# ML estimates for possibly hypothetical materials (not calculations)

PbAlSbO5 [P21] by ML-DFT (r2SCAN) => electronic permittivity by r2SCAN 3.96
BaMg2Mn3MoO12 [R3] by ML-DFT (r2SCAN) => electronic permittivity by r2SCAN 5.45
V6Zn3Sn3Se4S8 [Cm] by ML-DFT (r2SCAN) => electronic permittivity by r2SCAN 13.5
TbHoIn2O6 [Pmc21] by ML-hybrid DFT (HSE06) => electronic permittivity 4.08
Bi2TeSe5 [P21/m] by ML-DFT (r2SCAN) => electronic permittivity by r2SCAN 15.6
HgCdTe2 [Cmmm] by ML-DFT (r2SCAN) => electronic permittivity 9.5
double perovskite La2ZnPtO6 by ML-hybrid DFT (HSE06) => electronic permittivity 5.13
Cs6O2Te [P31m] by ML-DFT (r2SCAN) => electronic permittivity 3.73
V(RhO4)H [C2/c] by ML-hybrid DFT (HSE06) => electronic permittivity 6.55
Tb3SmNbV3O16 [I41/amd] by ML-HSEsol => electronic permittivity 3.87
B4CF8 [P3m1] by ML-r2SCAN and HSE06 => electronic permittivity 1.99
Al5Si4TeS9 [Cc] by ML-hybrid DFT (HSE06) => electronic permittivity 5.89
CuCoO2 [P-1] by ML-DFT (r2SCAN) => electronic permittivity by r2SCAN 9.3
Mn2SnGe2S6 [P-1] by ML-DFT (r2SCAN) => electronic permittivity by r2SCAN 8.5
CdHg3Te4 [P-43m] by ML-DFT (r2SCAN) => electronic permittivity 12.8
Tl3AsSe4 [Pnma] by ML-DFT (r2SCAN) => electronic permittivity by r2SCAN 8.8
Be3SiO5 [P-1] by ML-DFT (r2SCAN) => electronic permittivity by r2SCAN 2.79
NaYBr4 [P2/c] by ML-DFT (r2SCAN) => electronic permittivity 3.06
MgIn10Se10S6 [R-3m] by ML-DFT (r2SCAN) => electronic permittivity by r2SCAN 7.95
Zn2Ta2O7 [C2/c] by ML-hybrid DFT (HSE06) => electronic permittivity 3.48
Y3TaO7 [Pca21] by ML-hybrid DFT (HSE06) => electronic permittivity 3.93
RbBaNpO4 [Pbam] by ML-HSE06, on the structure from r2SCAN+U => electronic permittivity 3.57
As2S5 [Fdd2] by ML-r2SCAN and r2SCAN+rVV10 => electronic permittivity 5.11
RbNdNb6Ge3O23 [I41/amd] by ML-DFT (r2SCAN) => electronic permittivity 4.60